Calculated results with some random noise added

zincblende Si0.5Ge0.5 (F-43m), P–B defect pair (P_Ge–B_Si), ordered alloy phase by approximate DFT-HSE06 (remark: B_Si–P_Ge(0) can rearrange into a lower defect; B_Si(-1) can rearrange into a lower defect) => pairing energy (EF = Ev + Eg/2, energy cost of separating the pair) 0.34 eV
β-gallium(III) oxide, Sn–F defect pair (Sn_Ga–F_O) by approximate DFT-HSE06 => pairing energy (F_O (q = +1) + Sn_Ga (q = +1) + 2 e⁻ ⇌ (F_O–Sn_Ga) (q = 0), energy cost of separating the pair) -0.09 eV
diamond cubic silicon (Fd-3m), P–C defect pair (P_Si–C_Si) by approximate DFT-HSE06 => pairing energy (n-type limit, EF = Ec, energy cost of separating the pair) 0.16 eV
boron nitride (F-43m), vacancy–Si defect pair (V_B–Si_B) by approximate DFT-HSE06 (remark: v_B(-3) may not be converged) => pairing energy (Si_B (q = +1) + V_B (q = -3) ⇌ (Si_B–V_B) (q = -2), energy cost of separating the pair) 2.42 eV
beta-silicon carbide, vacancy–O defect pair (V_C–O_C) by approximate DFT-HSE06 => pairing energy (O_C (q = +2) + V_C (q = +1) ⇌ (O_C–V_C) (q = +3), energy cost of separating the pair) -0.31 eV
IGZO (P2/m), vacancy–Sn defect pair (V_In–Sn_Ga), ordered alloy phase by approximate DFT-HSE06 (remark: the host may rearrange around Sn_Ga–v_In(+1); Sn_Ga–v_In can rearrange into a lower defect; the host may rearrange around v_In(0)) => pairing energy (Sn_Ga (q = +1) + V_In (q = 0) ⇌ (Sn_Ga–V_In) (q = +1), energy cost of separating the pair) 0.16 eV
zinc-blende InP (F-43m), P on In's site next to P on In's site by approximate DFT-HSE06 => pairing energy (P_In (q = +1) + P_In (q = +1) ⇌ (P_In–P_In) (q = +2), energy cost of separating the pair) 1.17 eV
CuAu-I ordered InGaAs2 (P-4m2), S on As's site next to interstitial H, an ordered alloy by approximate DFT-HSE06 => pairing energy (neutral pair from neutral constituents, energy cost of separating the pair) 0.79 eV